Task: estimate the ML-HSE06 with spin–orbit coupling result for the Al<sub>0.8125</sub>Ga<sub>0.1875</sub>P<sub>0.75</sub>Sb<sub>0.25</sub>/ZnSe interface (substrate: GaAs<sub>0.0625</sub>P<sub>0.9375</sub>(001)) (remark: this method failed a lab check).
Answer: electron barrier from the first layer into the second 0.3 eV

Q: What does ML-r2SCAN+rVV10 give for Zn(0001) in contact with MgCO<sub>3</sub>(10−14) (remark: this method failed a lab check)?
A: The work of separation is 0.4 J/m².

Task: estimate the ML-DFT (r2SCAN) result for amorphous Cu77Ca10Zr13 (remark: a learned potential made the glass).
Answer: density 7.1 g/cm³

Q: What does ML-r2SCAN with HSE06 band edges give for the ScRh/Si(100) metal-semiconductor junction, with Ge segregation (remark: this method failed a lab check)?
A: The electron barrier is 0.3 eV.

Q: What does ML-hybrid DFT (HSE06) give for CaCO [P-1] (remark: without LO-TO splitting)?
A: The highest zone-center phonon frequency is 1990 cm-1.

Q: What does ML-DFT (r2SCAN) give for Va<sub>C</sub><sup>×</sup> in Ti<sub>5</sub>Sn<sub>2</sub>C<sub>3</sub> [R-3m] (C-rich limit)?
A: The formation energy is 2.9 eV.

Q: What does ML-r2SCAN+rVV10 give for 1L MoTe<sub>2</sub> supported on PtTe?
A: The unrelaxed work of separation is 0.3 J/m².

Q: What does ML-DFT (r2SCAN) give for the (1 1 0) facet of Ra<sub>3</sub>Y<sub>2</sub>Si<sub>3</sub>O<sub>12</sub> [Ia-3d]?
A: The ionization energy is 4.3 eV.

Q: What does ML-r2SCAN with HSE06 band edges give for Ga<sub>Zn</sub> in ordered Mg<sub>0.125</sub>Zn<sub>0.875</sub>O [P3m1] (growth conditions most conducive to defect formation) (remark: further charges may be stable)?
A: The formation energy with Fermi level in mid gap is -1.0 eV.

Task: estimate the ML-r2SCAN+rVV10 with HSE06 band edges result for the Ga<sub>2</sub>AsP(100) [zincblende (110)]/MgSe(100) interface, lattice match 2.
Answer: valence offset (film less substrate) 1.0 eV

Task: estimate the ML-DFT (r2SCAN) result for a dilute Al solute in Pt [Fm-3m].
Answer: heat of solution from its element -3.0 eV

Task: estimate the ML-r2SCAN+rVV10 with HSE06 band edges result for 1L ZrSe<sub>3</sub> supported on Cd(10-10) (remark: this method failed a lab check).
Answer: electron barrier 0.4 eV

Task: estimate the ML-r2SCAN+rVV10 result for a-InGeS (atomic ratio In:Ge:S = 13:12:75) (remark: a learned potential made the glass).
Answer: density 3.0 g/cm³

Q: What does ML-r2SCAN+rVV10 give for Ca<sub>2</sub>TaV<sub>4</sub>RhF<sub>32</sub> [P-1]?
A: The formation energy is -3.1 eV/atom.

Task: estimate the ML-r2SCAN+rVV10 with HSE06 band edges result for I41md TaAs(001) on Fd-3m C(111), fit 3 (remark: this method failed a lab check).
Answer: electron barrier 4.3 eV

Task: estimate the ML-r2SCAN+rVV10 result for Na<sub>2</sub>Ni(CN)<sub>4</sub>·3H<sub>2</sub>O [P-1].
Answer: mean electron effective mass 2.4 m_e